According to ML-r2SCAN+U, pyrochlore V$_2$Tm$_2$O$_7$ (remark: without LO-TO splitting) has a highest phonon wavenumber at q = 0 (without LO–TO splitting) of 770 1/cm.

At the ML-r2SCAN with HSE06 band edges level, interstitial O in MgSb2O4 (space group P42/mbc) (in the growth that favours it most) (remark: further charges may be stable) shows a formation energy with the Fermi level at midgap of 1.89 eV.

According to ML-r2SCAN+rVV10 with HSE06 band edges, Ir(001) on a scheelite-structured CaMoO$_4$(001) substrate has an n-type SBH of 1.10 eV.

According to ML-r2SCAN+rVV10, 2L-LaTe$_2$S (remark: this method failed a lab check) has a separation work of 0.381 J m-2.

According to ML-DD-RSH-CAM, a Nb$_{\mathrm{i}}$ center in NbSr$_2$N$_3$ (space group C2/c, monoclinic) (remark: further charges may be stable) has an acceptor ionization energy (0/−1) of 3.01 eV.

At the ML-r2SCAN+U level, NbGaSr$_2$O$_6$ (space group P2$_1$/c, monoclinic) (at 300 kelvin) shows a k$_L$ (no isotope scattering) of 3.9 W/m·K.

At the ML-HSE06 + SOC level, GaP/AlAsP (P fraction 0.9375) grown on GaAs(110) (remark: this method failed a lab check) shows a barrier height for electrons going from GaP to AlAs$_{0.0625}$P$_{0.9375}$ of -0.30 eV.

According to ML-r2SCAN+rVV10, Ge$_8$H$_{14}$O$_4$ (space group P2$_1$/c, monoclinic) has an enthalpy of formation of -0.38 eV/atom.

At the ML-DFT (r2SCAN) level, Pd$_2$NiCo (space group I4/mmm, tetragonal) shows an estimated band gap of 0.00 eV.

At the ML-r2SCAN with HSE06 band edges level, Co on Zn's site in MgZn4S5 (space group P3m1) (in the growth that favours it most) (remark: further charges may be stable) shows a formation energy with the Fermi level at midgap of 0.08 eV.

According to ML-RPBE, the (01-15) surface of Cs2Li2As (space group R-3m) has an E$_{ads}$(H) from RPBE of -0.24 eV.

At the ML model of a learned potential level, amorphous (Y$_2$O$_3$)$_{0.426}$(Al$_2$O$_3$)$_{0.217}$(SiO$_2$)$_{0.261}$(La$_2$O$_3$)$_{0.096}$ shows a volumetric mass density of 4.47 g/cc.

According to ML-DFT (r2SCAN), Cu8Mg2Ge (space group C2/m) has an estimated band gap of 0.00 eV.

At the ML-r2SCAN+U and HSE06 level, Ca3CoNb2S9 (space group P21/c) shows a static dielectric constant ε$_0$ of 23.7.

According to ML-DFT (r2SCAN), TaLaP (space group Pnma, orthorhombic) (remark: without LO-TO splitting) has a highest phonon wavenumber at q = 0 (without LO–TO splitting) of 312 1/cm.

At the ML-DFT (r2SCAN) level, the Pt$_3$Nb$_2$ (001) surface (space group Immm, orthorhombic) shows a work function of 5.16 eV.